Q: What does ML-r²SCAN give for a-La–Si–Ta–O–N (17.4 at.% La, 16.3 at.% Si, 4.2 at.% Ta, 47.8 at.% O and 14.3 at.% N) (remark: a learned potential made the glass)?
A: The estimated bandgap energy with band tails included is 3.3 eV.

Task: estimate the ML-r²SCAN result for SrLa2ZrGaSbO10 (space group Fdd2, No. 43) (remark: without LO-TO splitting).
Answer: highest optical phonon frequency at Γ 770 cm^-1

Task: estimate the ML-HSE06+SOC result for GaSb/In0.1875Al0.8125As0.4375Sb0.5625 on ZnSe(001) (remark: this method failed a lab check).
Answer: valence band lineup (GaSb measured from In0.1875Al0.8125As0.4375Sb0.5625) 0.7 eV

Task: estimate the ML model of a dielectric-dependent hybrid+SOC result for β-Al1.5In0.5O3/β-AlIn0.25Ga0.75O3 on β-Al1.25In0.25Ga0.5O3(−201) (remark: this method failed a lab check).
Answer: conduction band lineup (β-AlIn0.25Ga0.75O3 measured from β-Al1.5In0.5O3) -0.4 eV

Q: What does ML-r²SCAN give for TlF2 (space group C2/c)?
A: The static relative permittivity is 14.

Q: What does an ML model of a dielectric-dependent hybrid+SOC give for Sr0.5Pb0.5TiO3/SrSnO3 on PbTiO3(001) (remark: this method failed a lab check)?
A: The valence band lineup (Sr0.5Pb0.5TiO3 measured from SrSnO3) is 1.8 eV.

Task: estimate the ML-r²SCAN result for a dilute Ir solute in Al (space group Fm-3m).
Answer: heat of solution ΔH_sol from the pure element -2.2 eV

Task: estimate the ML-r2SCAN+rVV10 with HSE06 band edges result for a film of cubic Nb3Sn(111) on SiO2(101) (I-42d) (remark: this method failed a lab check).
Answer: Schottky barrier height for electrons 2.7 eV

Q: What does ML-r2SCAN+rVV10, without spin-orbit coupling, averaged at 300 K, over all directions give for PtSn3O8 (space group Immm, No. 71)?
A: The average hole effective mass is 2.0 m_0.

Q: What does ML-r2SCAN+U+rVV10 give for YbCrF6 (space group R-3, No. 148) (remark: without LO-TO splitting)?
A: The highest optical phonon frequency at Γ is 594 cm^-1.

Task: estimate the ML-r²SCAN result for a film of Nb3Pb on Ge(001).
Answer: specific interfacial energy 0.5 J/m2

Q: What does ML-r²SCAN give for a neutral Zn vacancy defect in Ca2LaZn4Si4 (space group Immm, No. 71) (Zn-rich regime)?
A: The defect formation enthalpy ΔHf is 0.9 eV.

Task: estimate the ML-r2SCAN+rVV10 result for Fr2AgLiTe2 (space group Ibam, No. 72).
Answer: CBM effective mass 0.21 m_0

Q: What does ML-r2SCAN+U give for BaMn4O8 (space group I4/m, No. 87)?
A: The estimated energy gap is 0.0 eV.

Task: estimate the ML-r²SCAN result for F in Rh at 900 K.
Answer: grain boundary segregation free energy -1.3 eV

Task: estimate the ML-r2SCAN with HSE06 band edges result for PtSn4 on diamond(110) (remark: this method failed a lab check).
Answer: Schottky barrier height for electrons 4.2 eV

Task: estimate the ML-r2SCAN+rVV10 result for ML Sb2Te3 contacted by Mg(10-10).
Answer: rigid work of separation 0.8 J/m2

Task: estimate the ML-r2SCAN with HSE06 band edges result for Sc2Sb on AlGaN2(000-1) (remark: this method failed a lab check).
Answer: Schottky barrier height for electrons 1.3 eV

Q: What does ML-r2SCAN with HSE06 band edges give for a film of ZrRu on Si(110), with interfacial Be (remark: this method failed a lab check)?
A: The Schottky barrier height for electrons is 0.4 eV.

Q: What does ML-r²SCAN give for CdTiO3 (space group Pm-3m, No. 221)?
A: The static relative permittivity is 204.

Task: estimate the ML-r2SCAN+rVV10 result for AlNbWO7 (space group P21/c, No. 14).
Answer: estimated energy gap 2.7 eV

Task: estimate the ML-r2SCAN+rVV10 result for the (011) surface of Tl6Cd2I3Cl7 (space group Pm).
Answer: E_surf 0.2 J/m2

Task: estimate the ML-r²SCAN result for amorphous SiO2/HfO2 with a mixed-oxide dipole layer (75% Nd, 25% Ti) (remark: a learned potential made the glass; this method failed a lab check; the HfO2 is largely crystalline).
Answer: threshold voltage shift -0.43 V

Q: What does ML-r2SCAN+rVV10 with HSE06 band edges give for P4/nmm LaOBr(001) on P21/m PbTi3O7(100), fit 3?
A: The valence band lineup (LaOBr measured from PbTi3O7) is -1.9 eV.